Properties predicted by machine learning for known or invented materials (not first-principles results).

With ML-DFT-r2SCAN, we obtain for YZnSb (C2/m, no. 12) an average interband ε₂ between 800 and 2500 nm of 20.6.